These calculated values have been blurred a little, so none is exact

approximate HSE06 predicts that a H–vacancy defect pair (H_i–V_Si) in β-Si3N4 in P63/m (remark: the host may rearrange around v_Si–H_i(-1)) has a transition level below conduction band (-1/-3) of 3.7 eV.

approximate HSE06 predicts that P_i migration in wurtzite ZnO (5+ charge state) (remark: r2SCAN's barrier changed by +0.45 eV from the smaller supercell to the larger, so it may not be converged in the cell's size; In r2SCAN another form that isn't compact lies up to 0.2 eV below the one that the barrier counts from) has a migration barrier (in all three dimensions) of 2.22 eV.

approximate HSE06 predicts that a Li–Be defect pair (LiGa–BeGa) in β-Ga2O3 in C2/m has a binding energy (positive if they attract) (Be_Ga(0) + Li_Ga(0) → Be_Ga–Li_Ga(0)) of 0.49 eV.

approximate HSE06 gives an O–As defect pair (ON–AsN) in wurtzite GaN in P63mc a transition level above valence band (+2/+1) of -0.12 eV.

approximate HSE06 predicts that Nb on W's site next to a vacancy of Se in 2H-WSe2 in P63/mmc has a binding energy (positive if they attract) (Fermi level at mid-gap) of 0.15 eV.

approximate HSE06 gives Ti on Hf's site next to a vacancy of Hf in HfSiO4 in I41/amd a binding energy (positive if they attract) (between neutral defects) of 0.87 eV.

approximate HSE06 gives a vacancy–Be defect pair (VGa–BeGa) in CuAu-I ordered InGaAs2 in P-4m2 (chemically ordered alloy) (remark: Be_Ga–v_Ga can rearrange into a lower defect; v_Ga can rearrange into a lower defect) a binding energy (positive if they attract) (Fermi level at the conduction band's bottom) of -0.4 eV.

approximate HSE06 gives a Si–Mg defect pair (SiIn–MgIn) in bixbyite In2O3 a binding energy (positive if they attract) (Mg_In(0) + Si_In(+1) → Mg_In–Si_In(+1)) of 1.26 eV.

approximate HSE06 gives a vacancy of Al next to interstitial H in alpha-Al2O3 in R-3c (remark: the host may rearrange around v_Al–H_i(+2); the host may rearrange around v_Al–H_i(+1)) a transition level above valence band (+2/+1) of 0.77 eV.

approximate HSE06 predicts that a C–Al defect pair (C_i–Al_C) in diamond (C) has a binding energy (positive if they attract) (between neutral defects) of 3.59 eV.

approximate HSE06 predicts that a N–Ga defect pair (NGe–GaGe) in α-Ge has a binding energy (positive if they attract) (Fermi level at the valence band's top) of 0.78 eV.

approximate HSE06 predicts that N substituting for O (NO) in HfZrO4 in Pc (chemically ordered alloy) has a transition level above valence band (+2/+1) of 1.69 eV.

approximate r2SCAN predicts that the Cl–vacancy pair moving on the O sublattice in zircon-type ZrSiO4 (1+ charge state) (remark: At the highest saddle the closed shell isn't the lowest electronic state) has a migration barrier (in all three dimensions) of 4.74 eV.

approximate r2SCAN gives Br_i migration in 3C-SiC (1- charge state) (remark: The final single points moved r2SCAN's barrier by -0.14 eV, so it depends on the k-points, or on which electronic state a run finds) a migration barrier (in all three dimensions) of 0.46 eV.

approximate HSE06 predicts that a vacancy–La defect pair (VO–LaHf) in monoclinic HfO2 in P21/c has a transition level above valence band (+2/+1) of -0.25 eV.

approximate r2SCAN gives Ge migration by the interstitial mechanism in BN in F-43m (zinc-blende, charge 0) a migration barrier (in all three dimensions) of 6.02 eV.

approximate HSE06 predicts that the Ge–vacancy pair (VSi–GeSi) in Si-I (remark: the host may rearrange around Ge_Si–v_Si(-2)) has a transition level above valence band (-1/-2) of 1.08 eV.

approximate HSE06 predicts that a Mg–Ga defect pair (MgAl–GaAl) in wurtzite AlN has a binding energy (positive if they attract) (Fermi level at the valence band's top) of 0.32 eV.

approximate HSE06 gives a H–Sr defect pair (H_i–Sr_Zr) in m-ZrO2 (remark: the host may rearrange around Sr_Zr–H_i(+2); a lower state of Sr_Zr–H_i(+2) may be missing; the host may rearrange around Sr_Zr–H_i(+1)) a transition level above valence band (+2/+1) of 0.19 eV.

approximate HSE06 gives B on Ga's site next to Cu on Ga's site in zinc-blende GaAs in F-43m a binding energy (positive if they attract) (Fermi level at the conduction band's bottom) of 0.21 eV.

approximate HSE06 predicts that a Cl–Cl defect pair (ClS–ClS) in 2H-WS2 has a binding energy (positive if they attract) (between neutral defects) of 0.46 eV.

approximate HSE06 gives a vacancy–N defect pair (VO–NO) in hexagonal La2O3 (remark: N_O–v_O(+6) has rearranged away from the named sites; N_O–v_O(+6) may not be converged; a level of N_O–v_O may be missing) a transition level above valence band (+6/+4) of 1.09 eV.

approximate HSE06 gives a vacancy–F defect pair (VO–FO) in MgO in Fm-3m a transition level above valence band (+3/+2) of 1.79 eV.

approximate HSE06 predicts that a N monovacancy (VN) in sinoite (Si2N2O) (remark: v_N can rearrange into a lower defect) has a transition level above valence band (-1/-2) of 6.38 eV.

approximate r2SCAN predicts that the Zn–vacancy pair moving on the Pt sublattice in fcc Pt has a migration barrier (in all three dimensions) of 1.53 eV.

approximate HSE06 gives a F–F defect pair (FO–FO) in quartz-type GeO2 a binding energy (positive if they attract) (F_O(+1) + F_O(+1) → F_O–F_O(+2)) of -0.37 eV.

approximate HSE06 predicts that Zn on Ga's site next to a vacancy of Ga in zinc-blende GaSb in F-43m has a binding energy (positive if they attract) (Fermi level at the conduction band's bottom) of -0.8 eV.

approximate r2SCAN gives Pd_i migration in rhombohedral LiTaO3 (2+ charge state, unpaired electrons: 2) (remark: If the spin changes on the way, to 0 unpaired electrons, the barrier in r2SCAN could be as low as 1.75 eV; If the spin changes on the way, to 0 unpaired electrons, the barrier in HSE06 could be as low as 1.71 eV) a migration barrier (in all three dimensions) of 2.22 eV.

approximate HSE06 predicts that F_i migration in rutile SnO2 (1+ charge state) has a migration barrier (along [1 1 0]) of 2.22 eV.

approximate r2SCAN predicts that P migration by the interstitial mechanism in AlAs in F-43m (zinc-blende, charge -1) has a migration barrier (in all three dimensions) of 1.45 eV.

approximate r2SCAN gives the Zn–vacancy pair moving on the Ga sublattice in zincblende GaP (4- charge state) (remark: The guest and the vacancy have formal charges of one sign, so they may repel, and be kept together only by the definition) a migration barrier (in all three dimensions) of 2.07 eV.

approximate HSE06 predicts that a Zr–N defect pair (ZrSc–NO) in cubic Sc2O3 has a transition level above valence band (+2/+1) of 1.49 eV.